Crystal  Theory  Remark  E<sub>v</sub>(film) - E<sub>v</sub>(substrate) [eV]
TeO<sub>2</sub> (110) on MgAl<sub>2</sub>C<sub>2</sub> (0001)  ML-r2SCAN+rVV10 with HSE06 band edges  -  -2.2
Gd<sub>3</sub>BiO<sub>3</sub> (001) on hexagonal MoS<sub>2</sub> (0001)  ML-r2SCAN+rVV10 with HSE06 band edges  4f levels left out  1.4